Estimated by a model fitted to DFT

surrogate r2SCAN gives interstitial N in charge state +1 in polar orthorhombic HfO2 a rate-limiting migration barrier of 1.28 eV. estimated HSE06 predicts that the 1NN complex of the W_Zr substitutional defect with the Y_Zr substitutional defect in monoclinic ZrO2 (remark: shallow levels aren't counted) has a thermodynamic 0/-1 level above the valence band of 3.74 eV. ML-estimated HSE06 predicts that the 1NN complex of interstitial N with the Sb_Ga substitutional defect in wurtzite GaN [P63mc] (remark: shallow levels aren't counted) has a +2/+1 thermodynamic level (from VBM) of 1.03 eV. ML-predicted r2SCAN predicts that Na_C–V_C pair, q = +1 in 4H-SiC has an energy barrier for diffusion (excluding formation) of 4.82 eV.